At the ML-r²SCAN level, GaP2O6F (space group C2/c) shows a hole mass of 4.6 m_e.

At the ML-r2SCAN+rVV10 level, Si7H5O2Cl (space group P-1) shows a hole mass of 1.35 m_e.

According to ML-r2SCAN+rVV10, C4H10Cl4ZrSe2 (space group P21) has a hole mass of 5.4 m_e.

According to ML-r²SCAN, KLiCr10S16 (space group C2/m) has a hole mass of 4.3 m_e.